Estimated by a model fitted to DFT

## Mn5Si3-type Ti5Si3(10-10) on a B2 TbZn(110) substrate
ML-estimated r²SCAN+rVV10 results
work of interfacial separation: 3.14 J/m²

## orthorhombic NiGe(001) on a tetragonal NbAs(101) substrate
ML-estimated r²SCAN+rVV10 results
work of interfacial separation: 2.41 J/m²